Surrogate-model predictions

Task: estimate the ML-estimated r2SCAN+rVV10 result for R-3m Ti8C5(0001) on Fd-3m Ti2C(111).
Answer: interfacial work of separation 6.51 J/m^2